Values estimated by a neural network for possibly hypothetical materials (not first-principles results).

When C5 O3 Ti8 in R-3m, no. 166 is calculated with ML-r2SCAN, the magnetic moment per atom is 0.000 μB per atom.